* a-Hf₂₅.₆Al₅W₂.₇O₆₆.₇: ML-r2SCAN with HSE06's shift (remark: a learned potential made the glass; this method failed a lab check) estimated E_Tauc 4.4 eV
* amorphous Si66Ca34 oxynitride with 34% N: ML-r2SCAN with HSE06's shift (remark: a learned potential made the glass; this method failed a lab check) estimated E_Tauc 5.3 eV
* a-Ta₂₁.₄Nb₇.₁O₇₁.₄: ML-r2SCAN with HSE06's shift (remark: a learned potential made the glass; this method failed a lab check) estimated E_Tauc 4.4 eV
* a-Hf₁₅.₂Al₁₁.₈Y₁₀O₆₃: ML-r2SCAN with HSE06's shift (remark: a learned potential made the glass; this method failed a lab check) estimated E_Tauc 5.7 eV
* amorphous As50Ga23Se27: ML-r2SCAN with HSE06's shift (remark: a learned potential made the glass; this method failed a lab check) estimated E_Tauc 1.1 eV
* amorphous strontium-antimony-tellurium-selenium (13 at.% Sr, 20 at.% Sb, 50 at.% Te and 17 at.% Se): ML-r2SCAN with HSE06's shift (remark: a learned potential made the glass; this method failed a lab check) estimated E_Tauc 0.9 eV
* a-(Hf₀.₈₉Te₀.₁₁)O₂: ML-r2SCAN with HSE06's shift (remark: a learned potential made the glass; this method failed a lab check) estimated E_Tauc 4.6 eV
* amorphous Y95Mg5 oxide: ML-r2SCAN with HSE06's shift (remark: a learned potential made the glass; this method failed a lab check) estimated E_Tauc 5.1 eV
* a-Si₂₃.₈Hf₆.₁Ga₄.₁O₆₆: ML-r2SCAN with HSE06's shift (remark: a learned potential made the glass; this method failed a lab check) estimated E_Tauc 6.2 eV
* a-Hf₁₈.₁Ti₈.₉Al₄.₄Zr₂.₇O₆₅.₉: ML-r2SCAN with HSE06's shift (remark: a learned potential made the glass; this method failed a lab check) estimated E_Tauc 4.3 eV
* amorphous Hf66Si26Sr8 oxide: ML-r2SCAN with HSE06's shift (remark: a learned potential made the glass; this method failed a lab check) estimated E_Tauc 5.7 eV
* amorphous Nb76Te24 oxide: ML-r2SCAN with HSE06's shift (remark: a learned potential made the glass; this method failed a lab check) estimated E_Tauc 3.9 eV
* amorphous La37Zr25Hf25Al13 oxynitride with 46% N: ML-r2SCAN with HSE06's shift (remark: a learned potential made the glass; this method failed a lab check) estimated E_Tauc 3.2 eV
* amorphous Zr61Sn20Mg19 oxide: ML-r2SCAN with HSE06's shift (remark: a learned potential made the glass; this method failed a lab check) estimated E_Tauc 4.7 eV
* amorphous Ge62As5Te33: ML-r2SCAN with HSE06's shift (remark: a learned potential made the glass; this method failed a lab check) estimated E_Tauc 0.3 eV
* amorphous Hf40Cu31Ta29 oxide: ML-r2SCAN with HSE06's shift (remark: a learned potential made the glass; this method failed a lab check) estimated E_Tauc 4.3 eV
* a-Si₃₁.₉Zn₁₀.₆O₂₃.₆N₃₃.₉: ML-r2SCAN with HSE06's shift (remark: a learned potential made the glass; this method failed a lab check) estimated E_Tauc 4.2 eV
* a-La₁₉.₂Y₇.₄Ta₅.₂Hf₅.₂O₆₃.₁: ML-r2SCAN with HSE06's shift (remark: a learned potential made the glass; this method failed a lab check) estimated E_Tauc 5.1 eV
* a-Al₃₁.₁La₉.₃Ba₄O₃₇.₈N₁₇.₈: ML-r2SCAN with HSE06's shift (remark: a learned potential made the glass; this method failed a lab check) estimated E_Tauc 4.1 eV
* amorphous tin-arsenic-selenium (14 at.% Sn, 21 at.% As and 65 at.% Se): ML-r2SCAN with HSE06's shift (remark: a learned potential made the glass; this method failed a lab check) estimated E_Tauc 1.3 eV
* a-Y₃₉Sr₄.₈O₄₂.₂N₁₄.₁: ML-r2SCAN with HSE06's shift (remark: a learned potential made the glass; this method failed a lab check) estimated E_Tauc 3.2 eV
* amorphous Ta46La30Nb24 oxide: ML-r2SCAN with HSE06's shift (remark: a learned potential made the glass; this method failed a lab check) estimated E_Tauc 4.6 eV
* a-Si₁₃.₂Al₁₁.₇Mg₇.₄B₆.₆O₆₁.₂: ML-r2SCAN with HSE06's shift (remark: a learned potential made the glass; this method failed a lab check) estimated E_Tauc 6.3 eV
* a-Bi₂₁Ge₁₅.₈O₆₃.₂: ML-r2SCAN with HSE06's shift (remark: a learned potential made the glass; this method failed a lab check) estimated E_Tauc 3.8 eV
* amorphous germanium-antimony-tellurium-selenium (30 at.% Ge, 22 at.% Sb, 35 at.% Te and 13 at.% Se): ML-r2SCAN with HSE06's shift (remark: a learned potential made the glass; this method failed a lab check) estimated E_Tauc 0.5 eV
* a-Lu₂₀.₇Hf₁₃.₃Al₉O₂₈.₅N₂₈.₅: ML-r2SCAN with HSE06's shift (remark: a learned potential made the glass; this method failed a lab check) estimated E_Tauc 3.4 eV
* amorphous Hf58Ta25Si17 oxide: ML-r2SCAN with HSE06's shift (remark: a learned potential made the glass; this method failed a lab check) estimated E_Tauc 5.1 eV
* a-Sn₂₃.₇Ge₇.₇Zr₂O₆₆.₇: ML-r2SCAN with HSE06's shift (remark: a learned potential made the glass; this method failed a lab check) estimated E_Tauc 2.7 eV
* amorphous Hf22Se55Ba23: ML-r2SCAN with HSE06's shift (remark: a learned potential made the glass; this method failed a lab check) estimated E_Tauc 2.7 eV
* a-Nb₁₀.₃Ge₉.₇Ti₈.₇Al₃.₅O₆₇.₈: ML-r2SCAN with HSE06's shift (remark: a learned potential made the glass; this method failed a lab check) estimated E_Tauc 4.3 eV
* amorphous chromium-germanium-tellurium-sulfur (10 at.% Cr, 33 at.% Ge, 13 at.% Te and 44 at.% S): ML-r2SCAN with HSE06's shift (remark: a learned potential made the glass; this method failed a lab check) estimated E_Tauc 1.3 eV
* amorphous Ti35Nb26Ge26Cu13 oxide: ML-r2SCAN with HSE06's shift (remark: a learned potential made the glass; this method failed a lab check) estimated E_Tauc 4.1 eV